Calculated results with some random noise added

Compound; Symmetry; Case; Theory; Remark; Charge-conserving binding energy for Lu_Hf(-1) + Si_Hf(-2) → Lu_Hf–Si_Hf(-3) [eV]
monoclinic HfO2; P21/c; Lu_Hf-Si_Hf pair; approximate HSE06; "some electrons of Lu_Hf–Si_Hf(-3) may be the host's own; some electrons of Si_Hf(-2) may be the host's own"; -0.26